Task: estimate the ML-r²SCAN+rVV10 result for BiTi4Si2S (Imma, #74).
Answer: minimum unscreened plasma energy over polarizations 2.20 eV

Q: What does ML-DFT (r2SCAN) give for GaMo3B3 (Cmcm, #63)?
A: The minimum unscreened plasma energy over polarizations is 3.39 eV.

Q: What does ML-DFT (r2SCAN) give for VZnMg4N2 (P-6m2, #187)?
A: The minimum unscreened plasma energy over polarizations is 0.87 eV.

Q: What does ML-DFT (r2SCAN) give for InAu3Ag3 (P63/m, #176)?
A: The minimum unscreened plasma energy over polarizations is 6.26 eV.

Q: What does ML-DFT (r2SCAN) give for Ca5Ir4 (C2/m)?
A: The minimum unscreened plasma energy over polarizations is 1.65 eV.

Task: estimate the ML-DFT (r2SCAN) result for InFe3Nb2 (P63/mmc, #194).
Answer: minimum unscreened plasma energy over polarizations 2.07 eV

Task: estimate the ML-DFT (r2SCAN) result for CuTi3BaGe5 (Fmmm, #69).
Answer: minimum unscreened plasma energy over polarizations 1.52 eV

Task: estimate the ML-DFT (r2SCAN) result for BaRh2GaAl (I4mm).
Answer: minimum unscreened plasma energy over polarizations 2.03 eV

Task: estimate the ML-DFT (r2SCAN) result for Al3AgPt4Sr2 (P-4m2, #115).
Answer: minimum unscreened plasma energy over polarizations 3.68 eV

Task: estimate the ML-DFT (r2SCAN) result for SrSi5 (P6/mmm).
Answer: minimum unscreened plasma energy over polarizations 3.30 eV

Task: estimate the ML-DFT (r2SCAN) result for Au3NiMo (Cm, #8).
Answer: minimum unscreened plasma energy over polarizations 3.22 eV

Task: estimate the ML-DFT (r2SCAN) result for Sc6Ba2O3 (P-62m, #189).
Answer: minimum unscreened plasma energy over polarizations 1.14 eV

Q: What does ML-DFT (r2SCAN) give for YbAuAl (Imm2)?
A: The minimum unscreened plasma energy over polarizations is 2.71 eV.

Task: estimate the ML-r²SCAN+rVV10 result for La2SbSe (R-3m, #166).
Answer: minimum unscreened plasma energy over polarizations 3.80 eV

Task: estimate the ML-DFT (r2SCAN) result for AgPd9Au2 (P4/mmm, #123).
Answer: minimum unscreened plasma energy over polarizations 5.55 eV

Task: estimate the ML-DFT (r2SCAN) result for Co3Ga29Sc7Gd3Ca7 (P6/mmm, #191).
Answer: minimum unscreened plasma energy over polarizations 1.99 eV

Q: What does ML-DFT (r2SCAN) give for Si2W5 (R-3m)?
A: The minimum unscreened plasma energy over polarizations is 4.87 eV.

Task: estimate the ML-DFT (r2SCAN) result for Pt4Pd3Ni (C2/m, #12).
Answer: minimum unscreened plasma energy over polarizations 4.97 eV

Task: estimate the ML-DFT (r2SCAN) result for Y2NiRh4Ge3 (P-4m2).
Answer: minimum unscreened plasma energy over polarizations 2.34 eV

Task: estimate the ML-DFT (r2SCAN) result for SrLaZn2Si4Pd2 (I-4m2, #119).
Answer: minimum unscreened plasma energy over polarizations 3.67 eV

Q: What does ML-DFT (r2SCAN) give for RhIn6NbTaAc (P2/m, #10)?
A: The minimum unscreened plasma energy over polarizations is 2.15 eV.

Task: estimate the ML-DFT (r2SCAN) result for YRh3Al2 (I-43m).
Answer: minimum unscreened plasma energy over polarizations 3.15 eV

Task: estimate the ML-DFT (r2SCAN) result for Ca7Pt2Ag2 (Imm2).
Answer: minimum unscreened plasma energy over polarizations 2.91 eV

Q: What does ML-DFT (r2SCAN) give for CuPd3Ni4 (P4/mmm, #123)?
A: The minimum unscreened plasma energy over polarizations is 5.50 eV.